Values estimated by a neural network for real and hypothetical materials

amorphous TiO$_2$-La$_2$O$_3$ (molar ratio 78:22) / ML-r2SCAN with HSE06's shift (remark: a learned potential made the glass; this method failed a lab check) / estimated optical band gap (Tauc) 4.35 eV
amorphous Al$_2$O$_3$-ZrO$_2$-Lu$_2$O$_3$ (molar ratio 58.1:29.1:12.8) / ML-r2SCAN with HSE06's shift (remark: a learned potential made the glass; this method failed a lab check) / estimated optical band gap (Tauc) 5.61 eV
amorphous Sc$_2$O$_3$-HfO$_2$-La$_2$O$_3$ (molar ratio 34.8:51.9:13.3) / ML-r2SCAN with HSE06's shift (remark: a learned potential made the glass; this method failed a lab check) / estimated optical band gap (Tauc) 5.42 eV
amorphous Sb$_{30}$Sn$_{29}$Se$_{21}$S$_{20}$ / ML-r2SCAN with HSE06's shift (remark: a learned potential made the glass; this method failed a lab check) / estimated optical band gap (Tauc) 0.54 eV
amorphous In52Te25Zr16Ga7 oxide / ML-r2SCAN with HSE06's shift (remark: a learned potential made the glass; this method failed a lab check) / estimated optical band gap (Tauc) 3.39 eV
amorphous SiO$_2$-La$_2$O$_3$-B$_2$O$_3$-P$_2$O$_5$ (molar ratio 71:16.8:7.1:5.2) / ML-r2SCAN with HSE06's shift (remark: a learned potential made the glass; this method failed a lab check) / estimated optical band gap (Tauc) 6.63 eV
amorphous ZrO$_2$-La$_2$O$_3$-HfO$_2$-Al$_2$O$_3$ (molar ratio 43.6:19.2:28.2:9) / ML-r2SCAN with HSE06's shift (remark: a learned potential made the glass; this method failed a lab check) / estimated optical band gap (Tauc) 5.35 eV
amorphous S$_{83}$Te$_{10}$Ge$_7$ / ML-r2SCAN with HSE06's shift (remark: a learned potential made the glass; this method failed a lab check) / estimated optical band gap (Tauc) 1.77 eV
amorphous Ge47Sb22Se21S10 / ML-r2SCAN with HSE06's shift (remark: a learned potential made the glass; this method failed a lab check) / estimated optical band gap (Tauc) 0.43 eV
amorphous S$_{55}$Sb$_{35}$As$_{10}$ / ML-r2SCAN with HSE06's shift (remark: a learned potential made the glass; this method failed a lab check) / estimated optical band gap (Tauc) 1.65 eV
amorphous B$_{0.57}$Si$_{0.43}$O$_{0.69}$N$_{0.69}$ / ML-r2SCAN with HSE06's shift (remark: a learned potential made the glass; this method failed a lab check) / estimated optical band gap (Tauc) 4.89 eV
amorphous Ta78Hf17Ni5 oxide / ML-r2SCAN with HSE06's shift (remark: a learned potential made the glass; this method failed a lab check) / estimated optical band gap (Tauc) 4.67 eV